Predictions of a model fitted to DFT for materials that may not exist:

| Formula | Symmetry | Method | Result |
|---|---|---|---|
| Li6Ga9Sb3Te16Se8 | P4332 | ML-r²SCAN | electronic permittivity by r2SCAN 7.92 |
| Mg₇Cd₇Hg₂Te₁₆ | F4̄3m, cubic | ML-r²SCAN and r²SCAN+rVV10 | electronic permittivity 6.77 |
| RbSbS₂ | C2/c, monoclinic | ML-HSE06, on the structure from r²SCAN+rVV10 | electronic permittivity in HSE06 4.82 |
| Cd₇Cu₁₄Ge₁₆Se₂₃S₇ | P2₁, monoclinic | ML-r²SCANh | electronic permittivity 9.7 |
| Cs2SnPbO3 | I213 | ML-r²SCAN | electronic permittivity 4.31 |
| Li₂CoF₆ | Fm3̄m, cubic | ML-HSE | electronic permittivity 2.52 |
| HgCdS₂ | R3̄m, rhombohedral | ML-HSE | electronic permittivity 6.09 |
| BiCa₂O₂(AsO₄) | Cmc2₁, orthorhombic | ML-r²SCAN | electronic permittivity 3.52 |